Approximate values from a learned model for known or invented materials (not first-principles results):

BaAgScS2Se in Cmcm was studied in ML-r²SCAN+rVV10 shifted to the HSE06 gap, where its direct optical absorption coefficient α at λ = 589 nm equals 0.1 per μm. C16H7CuN9 in No. 2 was studied in ML-r²SCAN+rVV10 shifted to the HSE06 gap, where its direct optical absorption coefficient α at λ = 589 nm equals 0.0 per μm. C15H16Cl5O3 in P-1 was studied in ML-r²SCAN+rVV10 shifted to the HSE06 gap, where its direct optical absorption coefficient α at λ = 589 nm equals 0.2 per μm. FrKI2 in No. 129 was studied in ML-r²SCAN shifted to the HSE06 gap + spin-orbit coupling, where its direct optical absorption coefficient α at λ = 589 nm equals 0.0 per μm. RbLi2I3 in No. 71 was studied in ML-r²SCAN shifted to the HSE06 gap + spin-orbit coupling, where its direct optical absorption coefficient α at λ = 589 nm equals 0.0 per μm. Within ML-r²SCAN+rVV10 shifted to the HSE06 gap, C8H10MnN12 in No. 2 is found to have a direct optical absorption coefficient α at λ = 589 nm of 0.0 per μm. Bi4TaO8Cl in No. 123 was studied in ML-r²SCAN shifted to the HSE06 gap, where its direct optical absorption coefficient α at λ = 589 nm equals 0.0 per μm. Within ML-r²SCAN shifted to the HSE06 gap, CsAgNbF6 in No. 163 is found to have a direct optical absorption coefficient α at λ = 589 nm of 0.0 per μm. KAs13O33 in No. 12 was studied in ML-r²SCAN shifted to the HSE06 gap, where its direct optical absorption coefficient α at λ = 589 nm equals 0.0 per μm. Ba2LuRuO6 in Fm-3m was studied in ML-r²SCAN shifted to the HSE06 gap, where its direct optical absorption coefficient α at λ = 589 nm equals 0.0 per μm. Within ML-r²SCAN shifted to the HSE06 gap, KAg(SeO3)2 in No. 2 is found to have a direct optical absorption coefficient α at λ = 589 nm of 0.0 per μm. Within ML-r²SCAN shifted to the HSE06 gap, gallium trichloride in No. 167 is found to have a direct optical absorption coefficient α at λ = 589 nm of 0.0 per μm. atacamite copper oxychloride was studied in ML-r²SCAN shifted to the HSE06 gap, where its direct optical absorption coefficient α at λ = 589 nm equals 0.0 per μm. SrSc2Se4 in No. 62 was studied in ML-r²SCAN shifted to the HSE06 gap, where its direct optical absorption coefficient α at λ = 589 nm equals 0.0 per μm. Within ML-r²SCAN shifted to the HSE06 gap, BaSrSi2Os2O10 in No. 15 is found to have a direct optical absorption coefficient α at λ = 589 nm of 14.6 per μm. Within ML-r²SCAN shifted to the HSE06 gap, Zr2TeH12C4N8 in No. 162 is found to have a direct optical absorption coefficient α at λ = 589 nm of 0.0 per μm. Within ML-r²SCAN shifted to the HSE06 gap, FeSb3O9 in No. 2 is found to have a direct optical absorption coefficient α at λ = 589 nm of 0.0 per μm. Within ML-r²SCAN shifted to the HSE06 gap, TeO(CO3) in No. 194 is found to have a direct optical absorption coefficient α at λ = 589 nm of 0.0 per μm. Within ML-r²SCAN+rVV10 shifted to the HSE06 gap, KLaTe4 in P4/nbm is found to have a direct optical absorption coefficient α at λ = 589 nm of 8.3 per μm. Cs3RbBr4 in C2/c was studied in ML-r²SCAN+rVV10 shifted to the HSE06 gap, where its direct optical absorption coefficient α at λ = 589 nm equals 0.0 per μm. K2CaZr3S8 in No. 160 was studied in ML-r²SCAN+rVV10 shifted to the HSE06 gap, where its direct optical absorption coefficient α at λ = 589 nm equals 0.1 per μm. Within ML-r²SCAN+rVV10 shifted to the HSE06 gap, C5H11BrN2OAs in No. 2 is found to have a direct optical absorption coefficient α at λ = 589 nm of 0.0 per μm. RbSnH in No. 11 was studied in ML-r²SCAN+rVV10 shifted to the HSE06 gap, where its direct optical absorption coefficient α at λ = 589 nm equals 23.9 per μm. B8H12Cl4As4S2Zn in No. 2 was studied in ML-r²SCAN+rVV10 shifted to the HSE06 gap, where its direct optical absorption coefficient α at λ = 589 nm equals 0.0 per μm.